Properties predicted by machine learning for known or invented materials.

At the ML-r²SCAN+rVV10 level, Ni(111) in contact with VB(101) (CrB structure) (remark: this method failed a lab check) shows a work of separation of 4.60 J/m².